# A fitted model's guesses for known or invented materials (not first-principles results)

| compound | space group | system | method | remark | result |
|---|---|---|---|---|---|
| LiPr(SO4)2 | P21/c | - | ML-r²SCANh | 4f levels left out | estimated electronic band gap 7.11 eV |
| BIr<sub>2</sub>Si | Fm-3m, #225 | (110) face | ML-DFT-r2SCAN | - | work function φ 4.90 eV |
| R-3m GaGeTe(0001) on Cm ScAl3N4(010) [wurtzite (11-20)] | - | - | ML-r²SCAN+rVV10 with HSE06 band edges | - | valence band step from the substrate to the film 1.38 eV |
| face-centered cubic platinum | - | dilute Ba dopant | ML-DFT-r2SCAN | - | heat of solution with respect to the pure elemental solute 1.43 eV |